Estimated by a model fitted to DFT

formula & functional & remark & work of separation [J/m²] \\
\hline
I4/mcm TiSb2(112) on Pm-3m LaZn(110) & ML-predicted r2SCAN+rVV10 & - & 1.98 \\
YbHg (111)/Pd (100) junction & ML-predicted r2SCAN+rVV10 & - & 3.38 \\
Ni$_{2}$In$_{3}$ (10-10)/BaMg$_{2}$As$_{2}$ (0001) junction & ML-predicted r2SCAN+rVV10 & this method failed a lab check: work of separation & 1.36 \\
Zn(0001) on YAlO3(001) (orthorhombic perovskite structure) & ML-predicted r2SCAN+rVV10 & this method failed a lab check: a work of adhesion's change between two substrates & 0.72 \\
NiS (11-20)/BaAgP (10-10) junction & ML-predicted r2SCAN+rVV10 & this method failed a lab check: work of separation & 1.02 \\
Be(0001) on CoSi2(110) (fluorite structure) & ML-predicted r2SCAN+rVV10 & this method has passed no lab check, and failed one on pairs that react & 3 \\
TaN (11-20) (P-6m2)/TiAl$_{3}$ (001) junction & ML-predicted r2SCAN+rVV10 & - & 3.79 \\
CaGa$_{2}$As$_{2}$ (11-20)/LiZnP (110) junction & ML-predicted r2SCAN+rVV10 & - & 0.87 \\